Estimates for ideal, clean interfaces

With ML-r²SCAN+rVV10, we obtain for Mo2N (001) with a LuPd (111) overlayer a work of separation of 2.98 J/m².
With ML-r²SCAN+rVV10, we obtain for DyNiSb (100) with a Ti3B4 (001) overlayer (remark: this method failed a lab check: work of separation) a work of separation of 2.67 J/m².
Calculations on K (110) in contact with TiO2-terminated BaTiO3 (001) with ML-r²SCAN+rVV10 (remark: this method failed a lab check: a work of adhesion's change between two substrates) yield a work of separation of 1.3 J/m².
Calculations on Ca2Ge (100) with a 1T'-MoTe2 (001) overlayer with ML-r²SCAN+rVV10 (remark: this method failed a lab check: work of separation) yield a work of separation of 0.77 J/m².
Calculations on SrRuO3 (010) with a Ni3S2 (01-12) overlayer with ML-r²SCAN+rVV10 yield a work of separation of 2.57 J/m².
Calculations on IrO2 (110) with a TbZn (100) overlayer with ML-r²SCAN+rVV10 yield a work of separation of 5.52 J/m².
With ML-r²SCAN+rVV10, we obtain for rhombohedral Al2O3 (11-23) with a Hf3Te2 (001) overlayer (remark: this method failed a lab check: work of separation) a work of separation of 0.51 J/m².
With ML-r²SCAN+rVV10, we obtain for RbAlF4 (001) with a Nb2Se (001) overlayer (remark: this method failed a lab check: work of separation) a work of separation of 0.16 J/m².